Surrogate-model predictions

[surrogate r²SCAN+rVV10] I4/mmm Ba2SnO4(001) on Fm-3m PbS(110): work of separation = 0.54 J/m²
[surrogate r²SCAN+rVV10] F-43m BeS(100) on Immm Na2PtO2(010): work of separation = 1.45 J/m²
[surrogate r²SCAN+rVV10] tetragonal TaRu(110)/tetragonal CuAu(001): work of separation = 3.97 J/m²
[surrogate r²SCAN+rVV10] P63/mmc Mg(0001) on C2/m TaTe2(20-1): work of separation = 0.74 J/m²
[surrogate r²SCAN+rVV10] P-3m1 Ac2O3(0001) on Pnma NaMgF3(001): work of separation = 1.06 J/m²
[surrogate r²SCAN+rVV10] tetragonal Hf2Si(101)/hexagonal Nb2AlC(0001): work of separation = 4.12 J/m²
[surrogate r²SCAN+rVV10] monoclinic Co2Al9(001)/orthorhombic ZrSi(010): work of separation = 3.53 J/m²
[surrogate r²SCAN+rVV10] C2/m ZnV2O6(001) on Fm-3m CaF2(110): work of separation = 0.4 J/m²
[surrogate r²SCAN+rVV10] P-31m CdAs2O6(10-10) on Fm-3m BaTe(100): work of separation = 0.94 J/m²
[surrogate r²SCAN+rVV10] hexagonal close-packed Os(10-10)/orthorhombic Nb3B4(001): work of separation = 5.41 J/m²
[surrogate r²SCAN+rVV10] P6/mmm HfB2(10-11) on Im-3m Nb(110): work of separation = 4.2 J/m²
[surrogate r²SCAN+rVV10] cubic Nb3Sn(111)/rhombohedral BiI3(0001) (remark: this method failed a lab check: work of separation): work of separation = 1.3 J/m²
[surrogate r²SCAN+rVV10] cubic Laves phase MgCu2(111)/hexagonal KSnAs(10-10) (remark: this method failed a lab check: work of separation): work of separation = 1.34 J/m²
[surrogate r²SCAN+rVV10] orthorhombic Nb2C(011)/CaF2-type NiSi2(110): work of separation = 2.59 J/m²
[surrogate r²SCAN+rVV10] cubic GaAs(100)/orthorhombic LaScO3(001): work of separation = 1.14 J/m²
[surrogate r²SCAN+rVV10] P63/mmc C(0001) on Fm-3m Be2C(111) (remark: this method failed a lab check: work of separation): work of separation = 0.39 J/m²
[surrogate r²SCAN+rVV10] P4/mmm MnPd(110) on P63/mmc Mo2GaC(0001): work of separation = 4.18 J/m²
[surrogate r²SCAN+rVV10] cubic CoSi(110)/antifluorite Rh2P(110): work of separation = 3.03 J/m²
[surrogate r²SCAN+rVV10] hexagonal CaIn2P2(0001)/tetragonal MgH2(101): work of separation = 0.94 J/m²
[surrogate r²SCAN+rVV10] cubic Fe(110)/tetragonal Nb3Si2(110): work of separation = 4.44 J/m²
[surrogate r²SCAN+rVV10] cubic LaPb3(111)/tetragonal Pt2Si(101): work of separation = 2.16 J/m²
[surrogate r²SCAN+rVV10] hexagonal Cr2AlC(0001)/tetragonal Pd4Se(110): work of separation = 5.37 J/m²
[surrogate r²SCAN+rVV10] cubic Mg3NF3(100)/cubic LaN(100): work of separation = 0.78 J/m²
[surrogate r²SCAN+rVV10] Os(0001) on sinoite-structured Si2N2O(110) (remark: this method failed its lab check): work of separation = 2.19 J/m²